compound	space group	functional	result
Ba7CaCu4Te4O24	P-1	ML-r2SCAN	Young's modulus 135 GPa
SrCa7O8	P3m1	ML-r2SCAN	hydrostatic bulk modulus 109 GPa